{"compound": "tetragonal AuIr2HfMg2", "space_group": "#123", "method": "ML-DFT (r2SCAN)", "electron-phonon resistivity at 300 K [μΩ-cm]": 8.7}
{"compound": "cubic iridium", "space_group": "#229", "system": "dilute Mn dopant", "method": "ML-DFT (r2SCAN)", "solution energy E_sol (elemental solute reference) [eV]": -1.02}
{"compound": "monolayer GaTe on Pt3Sn(111)", "method": "ML-r2SCAN+rVV10 with HSE06 band edges", "remark": "this method failed a lab check", "Schottky barrier Φn [eV]": 0.75}
{"compound": "rhombohedral SnHgAs2", "space_group": "#166", "method": "ML-PBEsol + spin-orbit coupling", "electron-phonon resistivity at 300 K [μΩ-cm]": 31.4}
{"compound": "Fd-3m MgIn2S4 (100) contacted by Im-3m Nb (100)", "method": "ML-r2SCAN+rVV10 with HSE06 band edges", "remark": "this method failed a lab check", "Schottky barrier Φn [eV]": 0.31}
{"compound": "melt-quenched amorphous germanium-tellurium-selenium (48 at.% Ge, 11 at.% Te and 41 at.% Se)", "method": "ML-r2SCAN with HSE06's shift", "remark": "a learned potential made the glass; this method failed a lab check", "estimated optical band gap Eg from the Tauc plot [eV]": 0.73}
{"compound": "Hf15MoO32", "space_group": "P1", "method": "ML-r2SCANh", "static k value": 17.6}
{"compound": "monoclinic PdTbTlO3", "space_group": "#12", "method": "ML-r2SCAN and HSE06", "high-frequency dielectric constant": 5.88}
{"compound": "melt-quenched amorphous Si22.4Ti14.3O43N20.3", "method": "an ML model of a learned potential", "specific mass [g/cm3]": 3.14}
{"compound": "interface of Ge with Si0.6875Ge0.28125Sn0.03125, (110) orientation, at the in-plane lattice constant of GaAs", "method": "ML-HSE06 + spin-orbit coupling", "remark": "this method failed a lab check", "band offset CBM(second layer) − CBM(first layer) [eV]": -0.23}
{"compound": "P6_3/mmc MoSe2 (0001) on a Cmce P (010) substrate", "method": "ML-r2SCAN+rVV10 with HSE06 band edges", "band offset VBM(film) − VBM(substrate) [eV]": -0.74}
{"compound": "a-SiO2/a-HfO2 interface with In–Lu oxide interlayer (cation ratio 50:50)", "method": "ML-DFT (r2SCAN)", "remark": "a learned potential made the glass; this method failed a lab check; the HfO2 is largely crystalline", "gate threshold voltage shift [V]": -0.171}
{"compound": "monoclinic NbSc2YCN2", "space_group": "#9", "method": "ML-DFT (r2SCAN)", "estimated bandgap [eV]": 0.00}
{"compound": "melt-quenched amorphous Si31.2Al3.5O60.8N4.6", "method": "ML-DFT (r2SCAN)", "remark": "a learned potential made the glass", "ε(0)": 4.28}
{"compound": "I4/mmm In (110) deposited on Pnma FeB (210)", "method": "ML-r2SCAN+rVV10", "remark": "this method failed a lab check", "ideal work of separation (W_sep) [J/m²]": 1.83}
{"compound": "rhombohedral In5La4Ca2Si10", "space_group": "#160", "method": "ML-DFT (r2SCAN)", "estimated bandgap [eV]": 0.00}